Within ML-r2SCAN+rVV10 with HSE06 band edges, an O substitutional on As in monoclinic ordered Ca3BiAs0.5P0.5 (#14) (remark: further charges may be stable) is found to have a (+/0) charge transition level above the VBM of 1.4 eV.
Within ML-r2SCAN with HSE06 band edges, an As substitutional on Se in trigonal Sr4CaCdSe6 (#162) (remark: further charges may be stable) is found to have a (+/0) charge transition level above the VBM of 0.6 eV.